Surrogate-model predictions

ML-estimated r²SCAN+rVV10 gives a Cu2GeTe3(010)/PbS(100) junction (remark: this method failed a lab check: work of separation) an ideal work of separation (W_sep) of 0.41 J/m².
ML-estimated r²SCAN+rVV10 gives Pnma YCuS2(100) on Pnnm RuSb2(010) an ideal work of separation (W_sep) of 0.54 J/m².
ML-estimated r²SCAN+rVV10 gives a GaF3(0001)/SnS2(0001) junction an ideal work of separation (W_sep) of 0.14 J/m².
ML-estimated r²SCAN+rVV10 predicts that the interface between Ca(111) and Al-terminated 211 MAX-structured Nb2AlC(0001) (remark: this method has passed no lab check, and failed one on pairs that react) has a separation work of 1.84 J/m².
ML-estimated r²SCAN+rVV10 gives a PrPt2(100)/NdPt2(100) junction an ideal work of separation (W_sep) of 4.05 J/m².
ML-estimated r²SCAN+rVV10 gives a Ti(0001)/AlAs(110) junction (remark: this method failed a lab check: work of separation) an ideal work of separation (W_sep) of 2.55 J/m².
ML-estimated r²SCAN+rVV10 predicts that Pm-3m YZn(100) on P63mc MgTe(10-10) (remark: this method failed a lab check: work of separation) has an ideal work of separation (W_sep) of 1.14 J/m².
ML-estimated r²SCAN+rVV10 gives I4/mmm SrGa4(101) on P6/mmm HfB2(10-11) an ideal work of separation (W_sep) of 2.31 J/m².
ML-estimated r²SCAN+rVV10 gives the interface between Mo(110) and lithium niobate-structured LiTaO3(10−10) (remark: this method failed a lab check: a work of adhesion's change between two substrates) a separation work of 1.74 J/m².
ML-estimated r²SCAN+rVV10 predicts that a HfMo2(110)/Ti(0001) junction has an ideal work of separation (W_sep) of 4.74 J/m².
ML-estimated r²SCAN+rVV10 gives a Cu3Ge(001)/ZnO(0001)B junction (remark: this method failed a lab check: work of separation) an ideal work of separation (W_sep) of 1.48 J/m².
ML-estimated r²SCAN+rVV10 predicts that the interface between Rh(111) and rhombohedral MoB2-structured MoB2(10−14) (remark: this method has passed no lab check, and failed one on pairs that react) has a separation work of 4.34 J/m².